Surrogate-model predictions

With ML-predicted DFT-HSE06, we obtain for a nearest-neighbor Cu_{i}–Sn_{Ti} pair in antiferrodistortive TiSrO3 an Eb (positive if bound) for n-type limit, EF = Ec of -0.1 eV.
Calculations on a nearest-neighbor Y_{In}–S_{O} pair in cubic In2O3 with estimated DFT-HSE06 yield an Eb (positive if bound) for neutral pair from neutral constituents of -0.21 eV.
Calculations on a nearest-neighbor H_{i}–Cl_{i} pair in wurtzite GaN with ML-DFT-HSE06 yield an Eb (positive if bound) for EF = Ev + Eg/2 of 0.06 eV.
Calculations on a nearest-neighbor Na_{i}–Cl_{C} pair in 4H-SiC with ML-estimated DFT-HSE06 yield an Eb (positive if bound) for (Cl_{C}–Na_{i})^4+ from Cl_{C}^3+ + Na_{i}^+ of -1.29 eV.
With surrogate DFT-HSE06, we obtain for Ba on Hf's site next to interstitial N in monoclinic HfO2 (space group P21/c) an Eb (positive if bound) for (Ba_{Hf}–N_{i})^3- from Ba_{Hf}^2- + N_{i}^- of 0.1 eV.
Calculations on B on In's site next to Sc on In's site in zinc-blende InP (space group F-43m) with surrogate DFT-HSE06 yield an Eb (positive if bound) for p-type limit, EF = Ev of -0.01 eV.
Calculations on a nearest-neighbor Nb_{Al}–N_{O} pair in corundum (Al2O3) with ML-estimated DFT-HSE06 yield an Eb (positive if bound) for EF = Ev + Eg/2 of 1.81 eV.
With ML-predicted DFT-HSE06, we obtain for a nearest-neighbor Cu_{i}–Y_{Si} pair in quartz (SiO2) (space group P3_221, trigonal) an Eb (positive if bound) for (Y_{Si}–Cu_{i})^0 from Y_{Si}^- + Cu_{i}^+ of 1.65 eV.
Calculations on a nearest-neighbor Li_{i}–Ca_{La} pair in rhombohedral AlLaO3 (space group R-3c, rhombohedral) with surrogate DFT-HSE06 yield an Eb (positive if bound) for (Ca_{La}–Li_{i})^2+ from Ca_{La}^+ + Li_{i}^+ of 0.19 eV.
Calculations on a nearest-neighbor V_{Zr}–Ga_{Zr} pair in m-ZrO2 with ML-predicted DFT-HSE06 yield an Eb (positive if bound) for (Ga_{Zr}–V_{Zr})^- from Ga_{Zr}^- + V_{Zr}^0 of 0.65 eV.
With ML-DFT-HSE06, we obtain for a nearest-neighbor H_{i}–Na_{Hf} pair in ZrHfO4 (space group Pc, monoclinic) (ordered mixed crystal) an Eb (positive if bound) for n-type limit, EF = Ec of 0.11 eV.
Calculations on a nearest-neighbor Re_{Mo}–Mo_{S} pair in 2H-MoS2 with ML-DFT-HSE06 yield an Eb (positive if bound) for n-type limit, EF = Ec of 0.37 eV.
With estimated DFT-HSE06, we obtain for Sn on Zn's site next to interstitial C in wurtzite ZnO (space group P63mc) an Eb (positive if bound) for n-type limit, EF = Ec of 0.94 eV.
With ML-predicted DFT-HSE06, we obtain for a nearest-neighbor Se_{Si}–Sb_{Si} pair in Si-I an Eb (positive if bound) for (Sb_{Si}–Se_{Si})^2+ from Sb_{Si}^+ + Se_{Si}^+ of -0.23 eV.
Calculations on a pair made of an interstitial vanadium atom and aluminum-site boron in wurtzite AlN (space group P6_3mc, hexagonal) with surrogate DFT-HSE06 yield an Eb (positive if bound) for (B_{Al}–vanadium_{i})^- from B_{Al}^0 + vanadium_{i}^- of 1.5 eV.
With estimated DFT-HSE06, we obtain for a nearest-neighbor Li_{i}–S_{As} pair in zinc-blende GaAs an Eb (positive if bound) for (S_{As}–Li_{i})^0 from S_{As}^+ + Li_{i}^+ + 2 e⁻ of -0.03 eV.
With ML-predicted DFT-HSE06, we obtain for a nearest-neighbor N_{O}–Li_{Ti} pair in rutile TiO2 an Eb (positive if bound) for (Li_{Ti}–N_{O})^4- from Li_{Ti}^3- + N_{O}^- of -0.5 eV.
With ML-predicted DFT-HSE06, we obtain for a nearest-neighbor Na_{i}–O_{S} pair in zinc-blende ZnS (space group F-43m, cubic) an Eb (positive if bound) for neutral pair from neutral constituents of 0.2 eV.
Calculations on a nearest-neighbor F_{i}–Sr_{B} pair in h-BN (space group P6_3/mmc, hexagonal) with ML-DFT-HSE06 yield an Eb (positive if bound) for EF = Ev + Eg/2 of 1.45 eV.
Calculations on a nearest-neighbor Ga_{Ge}–Fe_{Ge} pair in alpha-quartz GeO2 with estimated DFT-HSE06 yield an Eb (positive if bound) for (Fe_{Ge}–Ga_{Ge})^+ from Fe_{Ge}^+ + Ga_{Ge}^0 of 0.83 eV.
With ML-estimated DFT-HSE06, we obtain for a nearest-neighbor O_{i}–C_{Ga} pair in β-Ga2O3 (space group C2/m, monoclinic) an Eb (positive if bound) for (C_{Ga}–O_{i})^3+ from C_{Ga}^2+ + O_{i}^+ of 0.99 eV.